- InS (space group R-3m), N on S's site, in the growth that favours it most: ML-r2SCAN+rVV10 with HSE06 band edges (remark: further charges may be stable) formation energy (charge -1, Fermi level at VBM) 3.2 eV